These calculated values have been blurred a little, so none is exact.

Applied to vacancy-mediated fluorine diffusion on the oxygen sublattice in bixbyite yttrium oxide (+1 charge state), approximate HSE06 gives the highest saddle-point energy for solute jumps as 1.25 eV.
According to approximate r2SCAN+rVV10 with HSE06 band edges, the conduction band discontinuity ΔE$_c$ (positive if higher in NbFeSb) for half-Heusler NbFeSb(110)/orthorhombic ZnSb(010) equals about 0.12 eV.
For the (0/2-) thermodynamic transition level above the valence band edge of Hf on Zr's site next to interstitial O in monoclinic ZrO2 (P21/c), approximate r2SCAN yields about 1.44 eV.
Turning to vanadium in hcp Co at 850 K, the approximate r2SCAN E$_{seg}$ at the most stable site amounts to about 0.27 eV.
System: the (N$_{\mathrm{O}}$–N$_{\mathrm{O}}$) defect complex in cubic scandium oxide; functional: approximate r2SCAN; minimum energy found with respect to the nearest pair for charge -2 and defect–defect distance 4.48 Å: about -0.07 eV.
Estimated binding energy of the complex (Ge$_{\mathrm{Si}}^{×}$ + V$_{\mathrm{C}}^{×}$ → (Ge$_{\mathrm{Si}}$–V$_{\mathrm{C}}$)$^{×}$, positive means attraction) for the (Ge$_{\mathrm{Si}}$–V$_{\mathrm{C}}$) defect complex in 4H-silicon carbide (approximate r2SCAN): 0.91 eV.
For palmierite-type Ba$_3$V$_2$O$_8$(0001)/hexagonal MoS$_2$(0001), we find the approximate r2SCAN+rVV10 with HSE06 band edges valence band discontinuity ΔE$_v$ (positive if higher in Ba$_3$V$_2$O$_8$) to be -0.3 eV.
In this work, the impurity energy in bulk Si$_{0.5}$Ge$_{0.5}$ relative to bulk silicon for B in place of Ge or Si at the interface of Si0.5Ge0.5 on Si(001) (1.69×10¹⁴ per cm²) (remark: the alloy is an ordered stand-in) at the approximate r2SCAN level is -0.25 eV.
For a GaAs/In$_{0.0625}$Ga$_{0.9375}$P$_{0.8125}$Sb$_{0.1875}$ heterostructure on GaAs(001), approximate HSE06 + SOC gives the conduction band discontinuity ΔE$_c$ (positive if higher in In$_{0.0625}$Ga$_{0.9375}$P$_{0.8125}$Sb$_{0.1875}$) as 0.33 eV.
Within the approximate HSE06 approximation, the binding energy of the complex (neutral defects, positive means attraction) for the (Ti$_{\mathrm{Al}}$–Zn$_{\mathrm{Al}}$) defect complex in α-alumina takes the value 3.56 eV.
Approximate r2SCAN predicts the Gibbs free energy of grain boundary segregation for tungsten containing dissolved nitrogen at 400 kelvin to be -2.88 eV.
The approximate r2SCAN ideal work of separation with unrelaxed surfaces for crystalline NbOs deposited on amorphous HfO$_2$, interfacial oxygen 2 nm⁻² (remark: a learned potential made the glass) is 3.8 J/m2.
Here the valence band discontinuity ΔE$_v$ (positive if higher in Si$_{0.5}$Ge$_{0.5}$) for the interface between the Si$_{0.5}$Ge$_{0.5}$ film and the Si(110) substrate (remark: the alloy is an ordered stand-in) is given by approximate HSE06 as 0.29 eV.
According to approximate r2SCAN+rVV10, the ideal work of separation (W$_{sep}$) for tetragonal GeO$_2$(110) on trigonal BaZnO$_2$(01-12) equals 1.57 J/m2.
According to approximate HSE06, the binding energy of the complex (neutral defects, positive means attraction) for Ga on Sn's site next to K on Sn's site in α-SnO (P4/nmm) equals 0.60 eV.
The approximate r2SCAN+rVV10 value of the separation work for the In(101)/Hf-terminated HfB$_2$(0001) interface is 2.68 J/m2.
For a system consisting of K$_{\mathrm{i}}$ migration in θ-alumina (+1 charge state), the approximate HSE06 barrier to migration in the [0 1 0] direction is about 0.9 eV.
Note on P41212 SiO2(100) on F-43m GaP(110): ideal work of separation (W$_{sep}$) with approximate r2SCAN+rVV10 is 1.86 J/m2.
